ML estimates (not calculations).

Calculations on orthorhombic MgGaAsTe [Cmc2₁] with ML-r2SCAN yield an εs of 11.

Calculations on amorphous Ge₁₆P₈₄ with ML-r2SCAN+D3 (remark: a learned potential made the glass) yield an estimated band gap Eg excluding band-tail states of 1.6 eV.

Calculations on cubic YMgAu₄ [F4̄3m] with ML-r2SCAN yield a mean linear CTE at 300 K of 17 ppm/K.

Calculations on a NiSi₂(111)/TaSi₂(101̄0) stack, fit 2 with ML-r2SCAN+rVV10 (remark: this method failed a lab check) yield a work per unit area to separate the interface into two free surfaces of 2.8 J/m^2.

Calculations on triclinic Na₃Ca₄Y₄CuF₂₄ [P1̄] with ML-r2SCAN and HSE06 yield an εs of 9.

Calculations on rhombohedral LiSnSb₅Te₈Pb₄(011̄2) surface [R3m] with ML-r2SCAN+rVV10 yield a surface energy σ of 0.4 J/m^2.

Calculations on a Zr₀.₉Ti₀.₁O₂ gate dielectric on 4H-SiC with ML-r2SCAN with hybrid band edges (remark: a learned potential made the glass; this method failed a lab check) yield an electron tunneling barrier of 0.1 eV.

Calculations on monoclinic Ni₃Ta₄O₁₂F₂(111) surface [C2/c] with ML-r2SCAN yield a VBM depth below vacuum of 6.7 eV.

Calculations on a (112̄0)-oriented surface of rhombohedral CsGeI₃ (caesium germanium iodide) [R3m] with ML-r2SCAN+rVV10 yield a surface energy σ of 0.2 J/m^2.

Calculations on CdSe/In₀.₆₈₇₅Al₀.₀₆₂₅Ga₀.₂₅As₀.₇₅Sb₀.₂₅ grown on GaSb(001) with ML-HSE06 + SOC (remark: this method failed a lab check) yield a VBO (CdSe − In₀.₆₈₇₅Al₀.₀₆₂₅Ga₀.₂₅As₀.₇₅Sb₀.₂₅) of -1.0 eV.

Calculations on the interface between Ru₃Ir and HfSiO₄ with ML-r2SCAN (remark: a learned potential made the glass) yield a work of separation W_sep without relaxation of 1.1 J/m^2.

Calculations on the Au(110)/monolayer MoTe₂ contact with ML-r2SCAN+rVV10 yield an ideal work of separation (unrelaxed) of 0.9 J/m^2.

With ML-r2SCAN, we obtain for monoclinic V₂BaB₅ [Cm] a formation enthalpy of -0.5 eV/atom.

With ML-r2SCAN, we obtain for Hf3TaTi4Nb3Au [P4mm] an estimated energy band gap of 0.0 eV.

With ML-BEEF-vdW, on RPBE's structures, we obtain for orthorhombic Sc₅Mn₂AlSi₉C(201) surface [Cmmm] a BEEF-vdW oxygen adsorption energy E_ads of -1.9 eV.

Calculations on monoclinic Zn₄TaO₄ [P2/c] with ML-r2SCAN yield an estimated energy band gap of 0.0 eV.

Calculations on monoclinic Pd₂Se(310) surface [C2/c] with ML-r2SCAN yield a surface energy σ of 0.6 J/m^2.

With ML-r2SCAN, we obtain for monoclinic LiMg₆Zn₃Be₃ScS₁₄ [Pm] a K0 of 69 GPa.

With ML-r2SCAN+U, we obtain for the (010) surface of Ba4FeGdO8 [Cmmm] (from the bulk band edges) a VBM depth below vacuum of 3.6 eV.

Calculations on monoclinic ZnSr(001) surface [C2/m] with ML-RPBE yield a RPBE adsorption energy of N of -0.4 eV.

With ML-r2SCAN+rVV10 with HSE06 band edges, we obtain for Pd(111) on top of ZnF₂(110) an electron barrier height of 1.9 eV.

Calculations on monoclinic UO₃ (uranyl oxide) [P2/c] with ML-r2SCAN (remark: without LO-TO splitting) yield a top zone-centre optical mode of 820 cm-1.

With ML-r2SCAN+rVV10 with HSE06 band edges, we obtain for CaB₂O₄(101) contacted by CoPt(101) (remark: this method failed a lab check) an electron barrier height of 3.2 eV.

Calculations on tetragonal Hf₇Zr₈WO₃₂ [I4̄2m] with ML-HSE06 yield an estimated energy band gap of 2.8 eV.